Estimates for ideal, clean interfaces

Within ML-predicted r2SCAN+rVV10, a film of Tl(0001) on AlF₃(011̄2) (remark: this method failed a lab check: a work of adhesion's change between two substrates) is found to have a separation work of 0.31 J m⁻².
Within ML-predicted r2SCAN+rVV10, AlGaN₂(100) [Pmc2₁] [wurtzite (11-20)]/IrF₃(011̄2) [R3̄c] is found to have an ideal work of separation (W_sep) of 2.58 J m⁻².
LaMg₂(111) [Fd3̄m]/GeTe(112̄0) [R3m] was studied in ML-predicted r2SCAN+rVV10 (remark: this method failed a lab check: work of separation), where its ideal work of separation (W_sep) equals 2.05 J m⁻².
Within ML-predicted r2SCAN+rVV10, Ni₂In₃(011̄1) [P3̄m1]/PaN(100) [Fm3̄m] is found to have an ideal work of separation (W_sep) of 1.82 J m⁻².